Surrogate-model predictions

crystal & theory & remark & result \\
\hline
Zn(0001)/rock salt-structured TaC(001) stack & ML-estimated r2SCAN+rVV10 & this method has passed no lab check, and failed one on pairs that react & reversible work per unit area to separate the interface into two free surfaces 1.4 J m-2 \\
α-W(110)/ZrS3(001) interface & ML-estimated r2SCAN+rVV10 & this method failed a lab check: work of separation & work per unit area to separate the interface into two free surfaces 2.3 J m-2 \\
Pd2B(101)/Cu3NbSe4(110) interface & ML-estimated r2SCAN+rVV10 & this method failed a lab check: work of separation & work per unit area to separate the interface into two free surfaces 1.2 J m-2 \\
LaS(100)/CuAl(11-2) interface & ML-estimated r2SCAN+rVV10 & - & work per unit area to separate the interface into two free surfaces 1.5 J m-2 \\
Au(111)/FeSe2(001) interface & ML-estimated r2SCAN+rVV10 & this method failed a lab check: work of separation & work per unit area to separate the interface into two free surfaces 1.3 J m-2 \\
Pnma IrSi(010) on P42/mnm GeO2(110) & ML-estimated r2SCAN+rVV10 & this method failed a lab check: work of separation & work per unit area to separate the interface into two free surfaces 2.5 J m-2 \\
TiAl3(001)/Pd3Te2(010) interface & ML-estimated r2SCAN+rVV10 & - & work per unit area to separate the interface into two free surfaces 3.3 J m-2 \\
ErMg(110)/Si(110) interface & ML-estimated r2SCAN+rVV10 & this method failed a lab check: work of separation & work per unit area to separate the interface into two free surfaces 3.1 J m-2 \\
Au(110)/Pt2Ge(10-11) interface & ML-estimated r2SCAN+rVV10 & - & work per unit area to separate the interface into two free surfaces 2.5 J m-2 \\
Cmcm SrSn(111) on Fm-3m Ni(110) & ML-estimated r2SCAN+rVV10 & - & work per unit area to separate the interface into two free surfaces 2.5 J m-2 \\
PtSe2(0001)/Cu2MgSiS4(010) interface & ML-estimated r2SCAN+rVV10 & this method failed a lab check: work of separation & work per unit area to separate the interface into two free surfaces 0.4 J m-2 \\
Zr(0001) on MoO3(100) (molybdite structure) & ML-estimated r2SCAN+rVV10 & this method failed a lab check: a work of adhesion's change between two substrates & reversible work per unit area to separate the interface into two free surfaces 4.9 J m-2 \\
P4/mmm TiAl(110) on Pm-3m TbHg(100) & ML-estimated r2SCAN+rVV10 & - & work per unit area to separate the interface into two free surfaces 2.6 J m-2 \\
ZrC(100)/PbBr2(100) interface & ML-estimated r2SCAN+rVV10 & this method failed a lab check: work of separation & work per unit area to separate the interface into two free surfaces 0.7 J m-2 \\
Cr(110)/rutile-structured MgF2(100) stack & ML-estimated r2SCAN+rVV10 & this method failed a lab check: a work of adhesion's change between two substrates & reversible work per unit area to separate the interface into two free surfaces 0.6 J m-2 \\
Pm-3m Pd3Sn(111) on Pm-3m Ni3Si(110) & ML-estimated r2SCAN+rVV10 & - & work per unit area to separate the interface into two free surfaces 3.7 J m-2 \\
Na(110)/ζ-Fe2N-structured W2C(101) stack & ML-estimated r2SCAN+rVV10 & this method has passed no lab check, and failed one on pairs that react & reversible work per unit area to separate the interface into two free surfaces 1.4 J m-2 \\
Al(111)/SiTe2(01-11) interface & ML-estimated r2SCAN+rVV10 & - & work per unit area to separate the interface into two free surfaces 1 J m-2 \\
Hf(10-11)/CoSn(10-10) interface & ML-estimated r2SCAN+rVV10 & - & work per unit area to separate the interface into two free surfaces 3.6 J m-2 \\
TiH2(101)/Pt6Si5(001) interface & ML-estimated r2SCAN+rVV10 & - & work per unit area to separate the interface into two free surfaces 2.4 J m-2 \\
AgMg(110)/matlockite-structured BiOCl(001) stack & ML-estimated r2SCAN+rVV10 & this method failed a lab check: a work of adhesion's change between two substrates & reversible work per unit area to separate the interface into two free surfaces 0.4 J m-2 \\
SrSn(010)/MgGeN2(100) interface & ML-estimated r2SCAN+rVV10 & this method failed a lab check: work of separation & work per unit area to separate the interface into two free surfaces 1.5 J m-2 \\
Be(0001) on SrHfO3(001) (orthorhombic perovskite structure) & ML-estimated r2SCAN+rVV10 & this method failed a lab check: a work of adhesion's change between two substrates & reversible work per unit area to separate the interface into two free surfaces 1.4 J m-2 \\
I41md NbAs(101) on Pm-3m TmIn3(110) & ML-estimated r2SCAN+rVV10 & - & work per unit area to separate the interface into two free surfaces 2.1 J m-2 \\